Zn3Se2S (space group Cc), S on Se's site, in the growth that favours it most; ML-r2SCAN with HSE06 band edges (remark: further charges may be stable); formation energy with Fermi level in mid gap: 0.1 eV